A fitted model's guesses for known or invented materials (not calculations)

Calculations on NiZrTeO₆ (space group P1̄, triclinic) with ML-DFT-r2SCAN yield an electron effective mass along c of 0.73 mₑ.
With ML-DFT-r2SCAN, we obtain for Ba₂SmSbO₆ (space group Fm3̄m, cubic) a volume of 15.5 Å3/atom.
With ML-DFT-r2SCAN, we obtain for YZn3FeCo3Au6 (space group R-3) a Poisson's ratio ν of 0.378.
With ML-DFT-r2SCAN, we obtain for NdHSe (space group P6̄2m, hexagonal) a C11 of 145 GPa.
With ML-DFT-r2SCAN, we obtain for Ti₄SnC₃ (space group P6₃/mmc, hexagonal) an estimated SOC-corrected band gap of 0.00 eV.
With ML-r2SCAN+rVV10 with HSE06 band edges, we obtain for I4̄2d CdSnP₂(101) on a Pnma SrCaSi(001) substrate a CBO (CdSnP₂ relative to SrCaSi) of -0.20 eV.
Calculations on YCoAl5 (space group P4/mmm) with ML-DFT-r2SCAN yield a real part of the dielectric constant at a wavelength of 633 nm of 6.5.
With ML-r2SCAN+rVV10 with HSE06 band edges, we obtain for P6₃/mmc TaS₂(0001) deposited on Pnma Sb₂Se₃(100) (remark: this method failed a lab check) a φ_Bp of 0.18 eV.
With ML-DFT-r2SCAN, we obtain for BaPdSi (space group Pnma, orthorhombic) an imaginary dielectric function ε_2 (interband only) at 2 eV of 10.9.
Calculations on Mg₄Ni₃In (space group Pmm2, orthorhombic) with ML-DFT-r2SCAN yield an imaginary dielectric function ε_2 (interband only) at 1 eV of 32.3.
Calculations on Li4PdP2S8 (space group P-1) with ML-DFT-r2SCAN yield an estimated direct band gap of 1.88 eV.
With ML-DFT-r2SCAN, we obtain for Sr₃Pd₈Ni (space group R3m, rhombohedral) a spectral reflectance R(λ) at 550 nm of 54.6 %.